# Surrogate-model predictions for possibly hypothetical materials

CdHf3B4 [P-6m2, no. 187]
functional: ML-r2SCAN
resistivity at 300 K: 16.9 μΩ cm

Fe5Mo7 [C2/m]
functional: ML-r2SCAN
plasma frequency: 3.45 eV

amorphous Y39.6Zr3.1Al1.8O30N25.5
functional: ML-r2SCAN
remark: a learned potential made the glass
static dielectric constant: 21.1

In4LaTlI8 [I-4, no. 82]
functional: ML-HSE06
estimated band gap: 2.64 eV

HfBaTe3 [Pnma, no. 62], neutral tellurium vacancy, at the Te-rich extreme
functional: ML-HSE06+D3
formation energy: 2.74 eV

amorphous La20.6Hf14.7Zr1.5O63.2
functional: ML-r2SCAN+rVV10
remark: a learned potential made the glass
formation energy: -3.76 eV/atom

TlReO4 [P21/c], (10-1) surface, from the bulk band edges
functional: ML-HSE06
ionization potential: 7.74 eV

GaYb2PO6 [I4/m, no. 87]
functional: ML-PBEsol
shear modulus: 75 GPa

ZrNi12 [I4/mmm], (110) surface
functional: ML-r2SCAN
work function: 4.45 eV

a-HfO2–crystalline Hf3Al interface
functional: ML-r2SCAN
remark: a learned potential made the glass; this method failed a lab check
effective work function: 3.56 eV

ZrLaRbO4 [P-421m, no. 113]
functional: ML-r2SCAN
mean electron effective mass: 0.76 electron masses

a-SiO2/a-HfO2 (oxide layer: 50% La + 50% Tm)
functional: ML-r2SCAN
remark: a learned potential made the glass; this method failed a lab check; the HfO2 is largely crystalline
threshold shift: -0.456 V

AgZnGaS3 [C2], (201) surface, from the bulk band edges
functional: ML-HSE06
ionization potential: 6.50 eV

NbBa3NaS6 [R-3c, no. 167], (01-12) surface
functional: ML-r2SCAN
surface energy: 0.53 J/m²

NaYSe2O6 [Pna21, no. 33]
functional: ML-r2SCAN
static dielectric constant: 8.2

ordered Cs0.5Na1.5SrO2 [P21/m, no. 11]
functional: ML-r2SCAN+rVV10
estimated band gap: 2.98 eV

C6H14O4 [P21/c, no. 14], (11-1) surface
functional: ML-r2SCAN+rVV10
ionization potential: 6.02 eV

NbTiYO6 [P-31c, no. 163], for T = 300 K
functional: ML-r2SCAN
isotopically pure lattice thermal conductivity: 4.5 W/(m K)

a-SiO2–AuSr interface
functional: ML-r2SCAN
remark: a learned potential made the glass
unrelaxed work of separation: 1.84 J/m²

Cr3Ac [Pm-3m, no. 221], (221) surface
functional: ML-PBEsol
surface energy: 0.98 J/m²

Cu3Au(111) deposited on anatase-structured TiO2(101)
functional: ML-r2SCAN+rVV10
remark: this method failed a lab check
work of separation: 0.72 J/m²

amorphous SiB:H (13 at.% Si, 53 at.% B and 34 at.% H, 1.751 g/cm3)
functional: ML-r2SCAN+rVV10
remark: a learned potential made the glass
formation energy: 0.10 eV/atom

Ru5ScSi4 [P4/mmm, no. 123]
functional: ML-r2SCAN
plasma frequency: 5.00 eV

single-layer Sb2Te3/W(100) interface
functional: ML-r2SCAN+rVV10
unrelaxed work of separation: 4.44 J/m²